| crystal | symmetry | theory | result |
|---|---|---|---|
| Ga4ZnCu11 | Cmm2, No. 35 | ML-r²SCAN | DOS(EF) (with SOC) 0.252 per eV per atom |
| CrGa2AlSe6 | C2/c, No. 15 | ML-r²SCAN | splitting between the top valence band and the next same-spin band 0.014 eV |
| HfN(100) [Fm-3m] covered by FeNi3(111) [Pm-3m] | - | ML-r2SCAN+rVV10 | contact potential difference 2.83 eV |
| Ti2Ca3O6 | C2/m, No. 12 | ML-r2SCAN+U | speed of sound (transverse waves) 4.43 km s⁻¹ |